Neural-network predictions for known or invented materials (not calculations)

Calculations on monoclinic Ag2In2S3Se in C2 with ML-r2SCAN+rVV10 and r2SCAN yield a h⁺ polaron eff. mass of 0.59 m_e.
With ML-r²SCAN, we obtain for monoclinic B2F3O3Sb in P21 a h⁺ polaron eff. mass of 7.5 m_e.
With ML-r2SCAN+rVV10 and r2SCAN, we obtain for tetragonal GaInSb2 in I-42d a h⁺ polaron eff. mass of 0.223 m_e.
Calculations on orthorhombic Ag9K2RbS6 in Fdd2 with ML-r²SCAN yield a h⁺ polaron eff. mass of 1.56 m_e.
With ML-r²SCAN, we obtain for CaMgSn2P4 in R3c a h⁺ polaron eff. mass of 0.74 m_e.
With ML-r2SCAN+rVV10 and r2SCAN, we obtain for orthorhombic In2S4Sr in Cccm a h⁺ polaron eff. mass of 1.48 m_e.
With ML-r²SCAN, we obtain for orthorhombic BaCaO7Ta2 in Immm a h⁺ polaron eff. mass of 7.3 m_e.
With ML-r²SCAN, we obtain for OsAl2 in I4/mmm a h⁺ polaron eff. mass of 0.285 m_e.
With ML-r²SCAN, we obtain for tetragonal CaF2Se2SrZn2 in P-4 a h⁺ polaron eff. mass of 1.75 m_e.
Calculations on monoclinic Ba2O7Pt2Se3Sn2 in P21 with ML-r2SCAN+rVV10 and r2SCAN yield a h⁺ polaron eff. mass of 4.5 m_e.
Calculations on orthorhombic Lu2Se4Sr in Pnma with ML-r2SCAN+rVV10 and r2SCAN yield a h⁺ polaron eff. mass of 1.03 m_e.
With ML-r²SCAN, we obtain for orthorhombic C2La2O7S4 in Pccn a h⁺ polaron eff. mass of 7.5 m_e.